Estimates for ideal, clean interfaces

At the ML-estimated r2SCAN+rVV10 level, AgTcO₄(001) [I4₁/a]/K₂Se₃(010) [Cmc2₁] shows a work per unit area to separate the interface into two free surfaces of 0.6 J/m².

At the ML-estimated r2SCAN+rVV10 level, Cmcm YGe(111) on Im-3m Fe(111) shows a work per unit area to separate the interface into two free surfaces of 2.92 J/m².

According to ML-estimated r2SCAN+rVV10, Pnnm Ti2Se(010) on P2/c YTaO4(010) (remark: this method failed a lab check: work of separation) has a work per unit area to separate the interface into two free surfaces of 1.71 J/m².

At the ML-estimated r2SCAN+rVV10 level, HgPo(100) [Fm3̄m]/Pd₁₃Te₃(100) [Fd3̄m] shows a work per unit area to separate the interface into two free surfaces of 2.14 J/m².